ML estimates.

We ran ML-r2SCAN with hybrid band edges on a-B0.7Ga0.3O1.09N0.27/GaN (remark: a learned potential made the glass; this method failed a lab check) and found that its conduction band discontinuity (barrier for electrons) is 2.98 eV.
When La2SnO4 (space group P2_1, no. 4) is calculated with ML-DFT (r2SCAN), the effective mass of electrons is 1.15 m₀.
We ran ML-r2SCAN with HSE06's shift on amorphous Si70Y27Co3 oxynitride with 44% N (remark: a learned potential made the glass; this method failed a lab check) and found that its predicted optical gap E_opt from Tauc extrapolation is 4.39 eV.
When LiI(110) covered by trigonal SiO2(01-11) is calculated with ML-r2SCAN+rVV10 with HSE06 band edges, the band offset VBM(SiO2) − VBM(LiI) is -3.47 eV.